Approximate values: calculated results with some random noise added.

For the YAg (100)/ScBO3 (10-14) interface (remark: this method failed a lab check: a barrier's change between two metals on one substrate), the approximate r2SCAN+rVV10 with HSE06 band edges φBp is about 5.82 eV.
The φBp obtained with approximate r2SCAN with HSE06 band edges for the α-Ga2O3 (0001)/ScNi2 interface (remark: this method failed its lab check) is about 4.8 eV.
The short answer is that the approximate r2SCAN with HSE06 band edges φBp for ZrGa2 on c-BN(001) (remark: this method failed its lab check) is 2.6 eV.
Within the approximate r2SCAN with HSE06 band edges approximation, the φBp for the ZnTe (001)/Zn interface (remark: this method failed a lab check: a barrier's change between two contacts on one III–V crystal; this method failed a lab check: a barrier's change between two nitrides or other such compounds on Si or Ge) takes the value about 1.17 eV.
Here the φBp for the CdTe (110)/CrB interface (remark: this method failed its lab check) is given by approximate r2SCAN with HSE06 band edges as about 1.59 eV.
The approximate r2SCAN with HSE06 band edges functional places the φBp for the 4H-SiC (000-1)/HfPt3 interface (remark: this method failed its lab check) at 1.4 eV.
Entry for WSi2 on GaN(10-10) (remark: this method failed its lab check): approximate r2SCAN with HSE06 band edges φBp = 1.98 eV.
This section concerns the O-terminated diamond (111)/NiSb interface (remark: this method failed its lab check), whose φBp in approximate r2SCAN with HSE06 band edges is 1.33 eV.
Approximate r2SCAN+rVV10 with HSE06 band edges puts the φBp for the NiS (02-21)/RuSi (110) interface (remark: this method failed a lab check: a barrier's change between two metals on one substrate) at about 0.1 eV.
The approximate r2SCAN with HSE06 band edges data give the φBp for the GaAs (001)/LaRu2 interface (remark: this method failed its lab check) as about 1.1 eV.
Density functional theory with approximate r2SCAN with HSE06 band edges puts the φBp for largely disordered Hf3Ir on amorphous HfSiO4 with 7 O/nm² between them (remark: a learned potential made the glass; doubtful) at about 4.98 eV.
